Rough figures, taken from calculations and perturbed at random

formula & symmetry & case & method & remark & transition level above valence band (-1/-4) [eV] \\
\hline
monoclinic HfO2 & P21/c & Zr on Hf's site next to a vacancy of Hf & approximate HSE06 & the host may rearrange around Zr_Hf–v_Hf(-1); Zr_Hf–v_Hf(-4) may not be converged & 2 \\